A fitted model's guesses for materials that may not exist (not simulated directly):

We ran ML-r2SCAN+rVV10 on Ge93As7 glass (remark: a learned potential made the glass) and found that its average CN is 4.2.